Within ML-GW (G₀W₀@r²SCAN), Sn3Ba4O10 [I4/mmm, #139] is found to have an estimated E_gap of 3.59 eV. RhYGeC [P4/nmm, #129] was studied in ML-r2SCAN meta-GGA, where its E_f equals -0.61 eV/atom. NiRb2H4 [I4/mmm, #139] was studied in ML-HSE06 hybrid DFT, where its estimated E_gap equals 3.20 eV. Within ML-r2SCAN meta-GGA, W2Sn3Cr6Zn3Nb4 [P6_3/mmc, #194] is found to have a shear modulus of 77 GPa. The (001) facet of Zn2La3Ge3 [Cmcm, #63] was studied in ML-r2SCAN meta-GGA, where its WF equals 3.18 eV. Within ML-r2SCAN meta-GGA, Pt6RhBa3B2 [F-43m, #216] is found to have an estimated E_gap of 0.00 eV. Within ML-r2SCAN meta-GGA, amorphous SiO2/HfO2 with a mixed-oxide dipole layer (75% Mo, 25% Sn) (remark: a learned potential made the glass; this method failed a lab check; the HfO2 is largely crystalline) is found to have a Vt shift of -0.230 V. Within ML-r²SCAN+rVV10, MoTa3Se2S6 [Imm2, #44] is found to have an estimated E_gap of 0.00 eV. La2OAl2 [P4/mbm, #127] was studied in ML-r2SCAN meta-GGA, where its Drude plasma frequency equals 2.76 eV. GaInZnSe2S2 [P1, #1] was studied in ML-HSE06 hybrid DFT, where its ion-clamped dielectric constant equals 5.83. Within ML-HSEsol, GaZnAsS [R3m, #160] (remark: without LO-TO splitting) is found to have a highest Γ-point phonon frequency of 332 cm^-1. ZrNi on AlGaN2(10-10) was studied in ML-r2SCAN meta-GGA, where its interface energy per unit area equals -0.29 J/m². Within an ML model of the study of adsorption in HSE06 (starting from r²SCAN's structures), the (0001) facet of Ni3SiO5 [R-3, #148] is found to have a HSE06 adsorption energy of OH of 1.05 eV. YAl0.5In0.5O3/CaHfO3 on KTa0.25Sb0.75O3(001) was studied in an ML model of a dielectric-dependent hybrid + spin-orbit coupling (remark: this method failed a lab check), where its valence band offset (YAl0.5In0.5O3 relative to CaHfO3) equals 0.29 eV. Within ML-r2SCAN meta-GGA, InO2 [P42/mnm] is found to have an average linear thermal expansion coefficient at room temperature of 4.5 ×10⁻⁶ K⁻¹. Cd3MnP8 [P21] was studied in ML-DD-r²SCANH with spin-orbit coupling, where its estimated E_gap equals 1.39 eV.